- K2GeSe2Te (space group Cmc2_1): ML-r2SCAN+rVV10 and r2SCAN max. coupling kt² 1.01 %
- Zr2Ni2LiBi (space group I-42d): ML-r2SCAN meta-GGA max. coupling kt² 0.06 %
- Ca2GeBi2O7 (space group P-42_1m): ML-r2SCAN meta-GGA max. coupling kt² 0.72 %
- BeSnO2 (space group Pna2_1): ML-r2SCAN meta-GGA max. coupling kt² 5.58 %